Q: What does ML-r²SCAN give for Au$_{3}$RhSc$_{2}$ (#194)?
A: The λ at the reflectance dip is 604 nm.

Task: estimate the ML-r²SCAN result for Sc5Ir4Mg (P4/mmm).
Answer: λ at the reflectance dip 396 nm

Task: estimate the ML-r²SCAN result for AlCu$_{2}$LaZr (#107).
Answer: λ at the reflectance dip 538 nm

Q: What does ML-r²SCAN give for Ba$_{3}$Pd$_{8}$Zn (#160)?
A: The λ at the reflectance dip is 496 nm.

Q: What does ML-r²SCAN give for IrNi$_{2}$Ti$_{3}$ (#123)?
A: The λ at the reflectance dip is 587 nm.

Task: estimate the ML-r²SCAN result for AgNbTe$_{2}$ (#194).
Answer: λ at the reflectance dip 555 nm

Task: estimate the ML-r²SCAN result for CePt2In2 (I4/mmm).
Answer: λ at the reflectance dip 459 nm

Q: What does ML-r²SCAN give for La3NiPd (P21/m)?
A: The λ at the reflectance dip is 427 nm.

Task: estimate the ML-r²SCAN result for Al$_{2}$CsLuNi (#121).
Answer: λ at the reflectance dip 516 nm

Task: estimate the ML-r²SCAN result for BaIn$_{4}$LaRh$_{2}$ (#38).
Answer: λ at the reflectance dip 595 nm

Task: estimate the ML-r²SCAN result for Mg$_{2}$Ti (#43).
Answer: λ at the reflectance dip 463 nm

Task: estimate the ML-r²SCAN result for Ag$_{2}$Bi$_{3}$In (#65).
Answer: λ at the reflectance dip 509 nm

Task: estimate the ML-r²SCAN result for Ag$_{3}$AsIn$_{5}$PSrZr$_{6}$ (#123).
Answer: λ at the reflectance dip 541 nm

Task: estimate the ML-r²SCAN result for GaZn7Al4 (P-3m1).
Answer: λ at the reflectance dip 585 nm

Task: estimate the ML-r²SCAN result for AuRhZn4 (P321).
Answer: λ at the reflectance dip 465 nm

Q: What does ML-r²SCAN give for CaFe$_{4}$Ge$_{4}$La (#123)?
A: The λ at the reflectance dip is 474 nm.

Q: What does ML-r²SCAN give for Ag$_{2}$Mg$_{4}$Pd (#166)?
A: The λ at the reflectance dip is 477 nm.

Q: What does ML-r²SCAN give for PtSi$_{2}$Sr$_{2}$ (#12)?
A: The λ at the reflectance dip is 558 nm.

Q: What does ML-r²SCAN give for CaScPt2Zn2 (P-3m1)?
A: The λ at the reflectance dip is 467 nm.

Q: What does ML-r²SCAN give for GaMg$_{2}$Pt$_{2}$ (#15)?
A: The λ at the reflectance dip is 462 nm.

Q: What does ML-r²SCAN give for FeIr$_{2}$Pt$_{2}$ (#166)?
A: The λ at the reflectance dip is 471 nm.

Task: estimate the ML-r²SCAN result for C$_{2}$InSbZr$_{4}$ (#187).
Answer: λ at the reflectance dip 426 nm

Task: estimate the ML-r2SCAN+rVV10 result for BiHfSe$_{4}$ (#12).
Answer: λ at the reflectance dip 467 nm

Task: estimate the ML-r²SCAN result for AuFeHfZr (#216).
Answer: λ at the reflectance dip 471 nm